ML estimates for possibly hypothetical materials (not calculations).

ML-r²SCAN+rVV10 run on P63mc CdS(10-10) on Cmcm YGe3(010) (remark: this method failed a lab check) finished: work of separation = 1.66 J/m²
an ML model of a learned potential run on a-La0.4Ga0.31Si0.29O1.65 finished: density = 4.67 g/cm³
ML-r²SCAN+rVV10 with HSE06 band edges run on cubic ZnS(100) covered by cubic ZnS(110), lattice match 2 finished: valence offset (film less substrate) = 0.01 eV
ML-r²SCAN+rVV10 run on a-Zr0.57Hf0.34Si0.09O2 (remark: a learned potential made the glass) finished: formation energy = -3.62 eV/atom
ML-r²SCAN run on CuS2SeSnY (No. 63) (remark: without LO-TO splitting) finished: highest zone-center phonon frequency = 286 cm⁻¹
ML-r²SCAN run on titanium in tantalum at 850 K finished: free energy of segregation to grain boundaries = -0.40 eV
ML-r²SCAN run on F6RhSn (No. 148), (01-12) slab, from the bulk band edges finished: ionization potential = 7.38 eV
ML-r²SCAN run on Pd4Sr (No. 74) finished: resistivity at 300 K = 27.9 μΩ cm
ML-r²SCAN+rVV10 run on Na(110) on Ti-ended TiB2(0001) (aluminium diboride structure) (remark: this method failed a lab check) finished: work of separation = 1.44 J/m²
ML-r²SCAN+U run on Ba2O6WY (No. 12) (remark: without LO-TO splitting) finished: highest zone-center phonon frequency = 817 cm⁻¹
ML-r²SCAN run on Ba2O(OH)2 (P63/m) finished: hole mass = 3.2 m_e
ML-r²SCAN run on MnCuGa (P63/mmc) finished: shear modulus = 62 GPa
ML-r²SCAN+rVV10 with HSE06 band edges run on tetragonal SrGa4(112) on cubic La2O3(110) (remark: this method failed a lab check) finished: electron barrier = 1.40 eV
ML-HSE06 run on C5H8N2O4S (No. 14), (001) slab, from the bulk band edges finished: ionization potential = 7.12 eV
ML-HSE06 run on Cl2O2U (No. 62) finished: estimated band gap = 3.51 eV
ML-HSE06 with spin–orbit coupling run on In0.1875Al0.8125As0.0625Sb0.9375/GaAs0.0625P0.9375 on AlSb(001) (remark: this method failed a lab check) finished: hole barrier from the first layer into the second = -0.01 eV
ML-r²SCAN run on Ag2Au2In6Sn (No. 47) finished: plasma frequency = 6.45 eV
ML-r²SCAN+U run on F3NaV (No. 166) (remark: without LO-TO splitting) finished: highest zone-center phonon frequency = 499 cm⁻¹
ML-r²SCAN run on AgLa2MnO2Pt2 (No. 115), neutral Pt-site vacancy (VPt), Pt-rich finished: formation energy = 0.83 eV
ML-r²SCAN run on Ta3Pt electrode on a-HfO2 (remark: a learned potential made the glass) finished: unrelaxed work of separation = 3.34 J/m²
ML-r²SCAN+U run on NiMo2CoO8 (P2/m) (remark: without LO-TO splitting) finished: highest zone-center phonon frequency = 928 cm⁻¹
ML-r²SCAN run on LaCu2Al3 (Cmcm) finished: plasma frequency = 2.76 eV
ML-r²SCAN+rVV10 run on P-3m1 ZrTe2(0001) on Fd-3m ZnAl2O4(110) (remark: this method failed a lab check) finished: work of separation = 0.31 J/m²
ML-r²SCAN run on B4MnO7 (No. 13) finished: estimated band gap = 3.98 eV